{"formula": "amorphous Al–Hf–Zr–La–O–N (15 at.% Al, 11.2 at.% Hf, 7.5 at.% Zr, 3.7 at.% La, 57 at.% O and 5.6 at.% N)", "xc": "ML-r2SCAN meta-GGA", "remark": "a learned potential made the glass", "dielectric constant κ (static)": 17}
{"formula": "amorphous B–Si–O–N (32.2 at.% B, 9.1 at.% Si, 43.5 at.% O and 15.3 at.% N)", "xc": "ML-r2SCAN meta-GGA", "remark": "a learned potential made the glass", "dielectric constant κ (static)": 4.0}